Learned estimates of DFT results for materials that may not exist

According to ML-r²SCAN+rVV10, a copper(111)/Sn-terminated calcium stannate (010) stack (remark: this method failed a lab check) has an interfacial work of separation of 1.64 J/m2.
According to ML-r²SCAN+rVV10, a-W21.1Si5.3O73.7 (remark: a learned potential made the glass) has a mass density of 4.84 g cm⁻³.
At the ML-r2SCAN level, the (100) surface of Mg5ScGaCu3Ag2 (Pm-3m) shows a WF of 3.91 eV.
According to ML-r2SCAN, Na3LiBe2F8 (C2/c, no. 15) has an E_f of -3.28 eV/atom.
According to ML-r²SCAN with HSE06 band edges, V_Zn in MgZn3Si2Se6O4 (Pc, no. 7) (in the growth that favours it most) (remark: further charges may be stable) has an energy of defect formation with the Fermi level at the gap centre of 1.20 eV.
At the ML-r2SCAN level, Y6TiNiAgBi2As2 (Cm, no. 8) shows a bulk elastic modulus of 73 GPa.
At the ML-r²SCAN on a learned potential's paths level, lanthanum vacancy hopping in La3ScO6 (Cmc21, no. 36) (ion charge: 3, path: the easiest) shows an E_mig of 1.83 eV.
At the ML-r²SCAN+rVV10 level, the L12 trinickel silicide (110)/orthorhombic ScAlN2(010) [wurtzite (10-10)] interface (remark: this method failed a lab check) shows an interfacial work of separation of 3.00 J/m2.
At the ML-r²SCAN+U level, neutral Vac_V in V7(AuF4)6 (P-1, no. 2) (V-rich) shows an energy of formation of 4.81 eV.
At the ML-r²SCAN+rVV10 level, amorphous silicon-boron-selenium (17 at.% Si, 48 at.% B and 35 at.% Se) (remark: a learned potential made the glass) shows a Young modulus of 69 GPa.
According to ML-r²SCAN with HSE06's shift, a-Si22B19.5O29.3N29.3 (remark: a learned potential made the glass; this method failed a lab check) has an estimated Tauc gap energy ET of 4.97 eV.
According to ML-HSE06, V_As in Ti8Sn2As2CO25 (C2/m, no. 12) (remark: further charges may be stable) has a charge-state transition level (+1/0) referenced to the VBM of 0.82 eV.